Surrogate-model predictions

polar orthorhombic HfO<sub>2</sub> (space group Pca2<sub>1</sub>), W–Zr defect pair (WHf–ZrHf) by ML-HSE (remark: shallow levels aren't counted) -> transition level below conduction band (-1/-3) 0.97 eV